CoSi2(111)/Ga2AsP(100) [zincblende (110)] interface by ML-r2SCAN+rVV10 (remark: this method failed a lab check) => ideal work of separation (W_sep) 1.61 J/m2
melt-quenched amorphous Sb0.72Te0.28 by ML-r2SCAN with HSE06's shift (remark: a learned potential made the glass; this method failed a lab check) => predicted Tauc optical gap 0.27 eV
Cs3Rh2H9 in P63/mmc, (0001) facet by ML-DFT-r2SCAN => ionization energy 3.54 eV
Ge0.6Dy0.4O1.1N0.47–WS2 monolayer interface by ML-r2SCAN with hybrid band edges (remark: a learned potential made the glass; this method failed a lab check; 4f levels left out) => conduction band discontinuity (insulator minus the semiconductor) 1.25 eV
ScW5Mo6 in Immm by ML-DFT-r2SCAN => predicted VBM–CBM gap 0.00 eV
V4Co2C in Fd-3m, neutral carbon vacancy (Vac(C)), C-rich by ML-DFT-r2SCAN => ΔE_f 2.46 eV
MnCrH28C30Se4O2 in Cc by ML-DFT-HSE06 => predicted VBM–CBM gap 2.73 eV
Ti2NbNi in R-3, (3-2-12) surface by ML-DFT-r2SCAN => E_surf 2.18 J/m2